Estimates for ideal, clean interfaces

MgGeO3(110) [C2/c] covered by ZnSiO3(110) [C2/c] was studied in ML-predicted r2SCAN+rVV10, where its work of separation equals 1.4 J/m². Within ML-predicted r2SCAN+rVV10, C2/c Ta2O5(110) on Cmc21 Si2N2O(110) is found to have a work of separation of 2 J/m². Rb2CaH4(001) [I4/mmm] covered by AlN(10-10) [P63mc] was studied in ML-predicted r2SCAN+rVV10, where its work of separation equals 0.6 J/m². Within ML-predicted r2SCAN+rVV10, Ti3Al(0001) [P63/mmc] covered by Pd3Te2(021) [Cmcm] is found to have a work of separation of 3.4 J/m². LaFeO3(110) [Pnma] covered by Ti3Al(0001) [P63/mmc] was studied in ML-predicted r2SCAN+rVV10 (remark: this method failed a lab check: work of separation), where its work of separation equals 3.1 J/m². NbPd3(001) [I4/mmm] covered by Pd2B(010) [Pnnm] was studied in ML-predicted r2SCAN+rVV10, where its work of separation equals 3.6 J/m². Within ML-predicted r2SCAN+rVV10, Pm-3m FeCo(110) on C2/m MgV2O6(10-1) (remark: this method failed a lab check: work of separation) is found to have a work of separation of 1.7 J/m². Within ML-predicted r2SCAN+rVV10, MoTe2(001) [P21/m] covered by Ni3P(100) [I-4] is found to have a work of separation of 1.2 J/m². CaMg2Sb2(0001) [P-3m1] covered by OsAl2(110) [I4/mmm] was studied in ML-predicted r2SCAN+rVV10, where its work of separation equals 1.7 J/m². Within ML-predicted r2SCAN+rVV10, KNdS2(10-14) [R-3m] covered by MgCu2(110) [Fd-3m] (remark: this method failed a lab check: work of separation) is found to have a work of separation of 1.1 J/m². Within ML-predicted r2SCAN+rVV10, SrP(10-10) [P-62m] covered by TaB(010) [Cmcm] (remark: this method failed a lab check: work of separation) is found to have a work of separation of 2.5 J/m². P4/mmm NbIr(100) on Fd-3m LaRu2(110) was studied in ML-predicted r2SCAN+rVV10, where its work of separation equals 4.4 J/m². Within ML-predicted r2SCAN+rVV10, Na2Se(110) [Fm-3m] covered by Ru(10-11) [P63/mmc] (remark: this method failed a lab check: work of separation) is found to have a work of separation of 1.4 J/m². Within ML-predicted r2SCAN+rVV10, Al(110) [Fm-3m] covered by ScPd3(100) [Pm-3m] is found to have a work of separation of 3.5 J/m². Fm-3m Pt(111) on P63mc ZnS(0001)A [4H polytype] was studied in ML-predicted r2SCAN+rVV10 (remark: this method failed a lab check: work of separation), where its work of separation equals 2.2 J/m². Within ML-predicted r2SCAN+rVV10, Pm-3m Ti3InN(111) on P63/mmc MoS2(0001) (remark: this method failed a lab check: work of separation) is found to have a work of separation of 1.4 J/m². I4/mmm SrGa4(101) on Pnnm CuSe2(010) was studied in ML-predicted r2SCAN+rVV10, where its work of separation equals 1.7 J/m². Within ML-predicted r2SCAN+rVV10, ZrO2(110) [Fm-3m] covered by PdCu3(110) [Pm-3m] (remark: this method failed a lab check: work of separation) is found to have a work of separation of 1.9 J/m². R-3m HgIn(10-14) on Pa-3 PdAs2(100) was studied in ML-predicted r2SCAN+rVV10, where its work of separation equals 1.4 J/m². BaZrO3(110) [Pm-3m] covered by CaTi2O4(001) [Cmcm] was studied in ML-predicted r2SCAN+rVV10 (remark: this method failed a lab check: work of separation), where its work of separation equals 1.2 J/m². Ir3Si4(100) [Pnma] covered by WC(11-20) [P-6m2] was studied in ML-predicted r2SCAN+rVV10, where its work of separation equals 4 J/m². Within ML-predicted r2SCAN+rVV10, CuAu(101) in contact with C(001) (diamond type) (remark: this method failed its lab check) is found to have a work of separation of 2.4 J/m². Within ML-predicted r2SCAN+rVV10, Na2O(110) [Fm-3m] covered by Ca2ZnN2(110) [I4/mmm] is found to have a work of separation of 0.7 J/m². Within ML-predicted r2SCAN+rVV10, TiGa3(101) [I4/mmm] covered by Au(110) [Fm-3m] is found to have a work of separation of 2.8 J/m². Al(111) in contact with anti-CdI2-type Ta2C(01−12) was studied in ML-predicted r2SCAN+rVV10 (remark: this method has passed no lab check, and failed one on pairs that react), where its work of separation equals 3.4 J/m². Ga(010) in contact with rock salt-type VC(001) was studied in ML-predicted r2SCAN+rVV10 (remark: this method has passed no lab check, and failed one on pairs that react), where its work of separation equals 1.5 J/m². Within ML-predicted r2SCAN+rVV10, PdSe(100) [P42/mbc] covered by YSF(0001) [P63/mmc] is found to have a work of separation of 0.4 J/m². P-3m1 TiTe2(0001) on P42/mnm SnO2(110) was studied in ML-predicted r2SCAN+rVV10 (remark: this method failed a lab check: work of separation), where its work of separation equals 0.4 J/m². Within ML-predicted r2SCAN+rVV10, ZrTe5(021) [Cmcm] covered by Ir(110) [Fm-3m] is found to have a work of separation of 2.5 J/m². TaGe2(10-11) [P6222] covered by TiB2(0001) [P6/mmm] was studied in ML-predicted r2SCAN+rVV10, where its work of separation equals 4.3 J/m². YSi(111) [Cmcm] covered by NdHg(100) [Pm-3m] was studied in ML-predicted r2SCAN+rVV10, where its work of separation equals 1.9 J/m². Within ML-predicted r2SCAN+rVV10, HfH2(112) [I4/mmm] covered by Zr5Te4(100) [I4/m] is found to have a work of separation of 0.8 J/m².